Estimates, from a fitted model

Columns: ML-estimated high-frequency dielectric constant; ML-estimated highest optical phonon frequency [wavenumbers]; ML-estimated thermal conductivity [W/(cm K)]
Ca3S5Sn2 7.3, 287, 0.0144
Ba3InSb3 10.9, 164, 0.0077
Cl9I2PbRu3 5.3, 380, 0.0083
Hf0.59Y0.41O1.9 4.13, 812, 0.0236
MnO8Rh2W 8.6, 824, 0.063
Cl7Co2Cs3 2.72, 309, 0.0074